Estimates for ideal, clean interfaces

We ran ML-r2SCAN+rVV10 on tetragonal V5Si3(101) grown on cubic VIr3(111) and found that its ideal work of separation is 5.1 J/m^2. We ran ML-r2SCAN+rVV10 on Cmcm HfSi2(010) on Pnma CaZrO3(010) (remark: this method failed a lab check: work of separation) and found that its ideal work of separation is 1.6 J/m^2.